Estimated by a model fitted to DFT

* wurtzite GaN (space group #186), complex of a substitutional silver impurity at the gallium site and a vanadium interstitial defect: ML-HSE06 association energy ((Ag_Ga–vanadium_i)^0 from Ag_Ga^2- + vanadium_i^2+, positive means attraction) 2.7 eV
* β-Ga2O3 (space group C2/m), Zn_Ga-F_i complex: ML-HSE06 binding energy in the neutral charge state 0.66 eV
* diamond cubic Si, Y substituting for Si next to the S_Si substitutional defect: surrogate HSE06 binding energy (positive if they attract) (Fermi level at mid-gap) 2.08 eV
* sapphire (Al2O3), complex of C substituting for O and Sr on the Al site: ML-predicted HSE06 fixed-charge binding energy (q = +1) 2.71 eV
* monoclinic HfO2 (space group P21/c), first-neighbour pair formed by Te at a site normally held by O and substitutional Ta on the Hf site: ML-HSE06 stabilization energy of the pair in Ta_Hf(+1) + Te_O(+2) → Ta_Hf–Te_O(+3) -0.13 eV
* diamond, nearest-neighbour pair of Se substituting for C and In on the C sublattice: surrogate HSE06 neutral-state association energy 3.18 eV
* zinc-blende GaAs (space group F-43m), Sn_Ga substitution paired with a Cl atom at an interstitial site: ML-HSE06 binding energy with the Fermi level at the conduction band's bottom 0.44 eV
* 4H-SiC (space group P63mc), Al_Si-N_C complex: surrogate HSE06 binding energy in the neutral charge state 3.94 eV
* alpha-quartz SiO2 (space group P3221), Se-on-O substitution next to Sb on the Si sublattice: ML-predicted HSE06 binding energy (positive if they attract) (Fermi level at mid-gap) 0.84 eV